Values estimated by a neural network for possibly hypothetical materials:

formula, symmetry, functional, interband contribution to ε_2 at 1.25 eV
Tb9Bi5O5, P4/n, ML-r2SCAN, 3.5
barium yttrium scandium selenide (Ba3Y2ScSe6), "C2/m, #12", ML-r2SCAN, 1.8
Sr3Zn2In2SiSn3, "P-3m1, #164", ML-r2SCAN, 18
Cu3Al11 intermetallic, "Immm, #71", ML-r2SCAN, 59